## AgAuHgS4Sn (I-4)
ML-r2SCAN meta-GGA results
mean sound speed: 1.57 km/s

## Lu3NS2 (Fmm2)
ML-r2SCAN meta-GGA results
lowest plasma frequency: 2.84 eV

## Ni3Re (Fm-3m)
ML-r2SCAN meta-GGA results
net moment: 0.100 μB/atom

## AgSbAs2 (R-3m)
ML-r2SCAN+rVV10 results
Young's modulus: 78 GPa

## FeGa3Mg4 (P4/mmm)
ML-r2SCAN meta-GGA results
interband ε2 (0.5 eV): 98

## Zr2O(AsO4)2 (C2/m)
ML-r2SCAN meta-GGA results
Debye temperature of the mean phonon frequency: 775 K

## non-crystalline (ZrO2)0.726(Al2O3)0.274
ML-r2SCAN+rVV10 results
remark: a learned potential made the glass
mean coordination of the cations: 5.73

## Bi3S6Y (P6_3/mmc)
ML-r2SCAN+rVV10 results
hydrostatic bulk modulus: 42 GPa